{"compound": "bilayer FeO(OH)", "method": "ML-r²SCAN+rVV10", "remark": "this method failed a lab check", "work of separation [J/m²]": 0.91}
{"compound": "Mg3Ru4O10(OH)2 bilayer", "method": "ML-r²SCAN+rVV10", "remark": "this method failed a lab check", "work of separation [J/m²]": 0.59}
{"compound": "ThPI bilayer", "method": "ML-r²SCAN+rVV10", "remark": "this method failed a lab check", "work of separation [J/m²]": 0.23}
{"compound": "Hf2PtS6 bilayer", "method": "ML-r²SCAN+rVV10", "remark": "this method failed a lab check", "work of separation [J/m²]": 0.29}
{"compound": "Li2SeO3 bilayer", "method": "ML-r²SCAN+rVV10", "remark": "this method failed a lab check", "work of separation [J/m²]": 0.25}
{"compound": "bilayer WCu2Se4", "method": "ML-r²SCAN+rVV10", "remark": "this method failed a lab check", "work of separation [J/m²]": 0.31}
{"compound": "CrP2S7 bilayer", "method": "ML-r²SCAN+rVV10", "remark": "this method failed a lab check", "work of separation [J/m²]": 0.22}
{"compound": "VRhTe4 bilayer", "method": "ML-r²SCAN+rVV10", "remark": "this method failed a lab check", "work of separation [J/m²]": 0.42}
{"compound": "Na2Sn(SH)6 bilayer", "method": "ML-r²SCAN+rVV10", "remark": "this method failed a lab check", "work of separation [J/m²]": 0.27}
{"compound": "bilayer TaSe2Br2", "method": "ML-r²SCAN+rVV10", "remark": "this method failed a lab check", "work of separation [J/m²]": 0.23}
{"compound": "NbPdTe5 bilayer", "method": "ML-r²SCAN+rVV10", "remark": "this method failed a lab check", "work of separation [J/m²]": 0.36}
{"compound": "CaPSe3 bilayer", "method": "ML-r²SCAN+rVV10", "remark": "this method failed a lab check", "work of separation [J/m²]": 0.21}